Rough figures, taken from calculations and perturbed at random

Task: estimate the approximate HSE06 result for the Ca–Y complex (Ca_Hf–Y_Hf) in m-hafnium oxide (remark: the host may rearrange around Ca_Hf–Y_Hf(-1)).
Answer: trap level E_t − E_v (1−/3−) 1.6 eV